# Output of a DFT surrogate for possibly hypothetical materials (not first-principles results)

Compound; Symmetry; Case; Method; Remark; Result
amorphous (HfO2)0.68(SiO2)0.19(ZrO2)0.13; -; -; ML-r²SCAN+rVV10; a learned potential made the glass; Young's modulus 130 GPa
PtSi3; Im-3; (301) surface; ML-r²SCAN; -; WF 4.80 eV
Fe2NiGe2F18; P-1; -; ML-HSE; -; predicted energy band gap 2.60 eV
Hf3O19Pb2Sn3Sr12; Immm; -; ML-r²SCAN; -; electronic contribution to the dielectric constant from r2SCAN 5.75